ML estimates for real and hypothetical materials (not simulated directly):

Formula, Method, Conduction offset (film less substrate) [eV]
film of tetragonal PtS(101) on cubic BaO(100), ML-r2SCAN+rVV10 with HSE06 band edges, -0.93
P-62m SrP(10-10) on P4/nmm LiOH(001), ML-r2SCAN+rVV10 with HSE06 band edges, -0.11
film of tetragonal ZrO2(101) on monoclinic TaON(111), ML-r2SCAN+rVV10 with HSE06 band edges, 1.27
Fm-3m KBr(100) on R-3c Cr2O3(10-11), ML-r2SCAN+rVV10 with HSE06 band edges, 0.17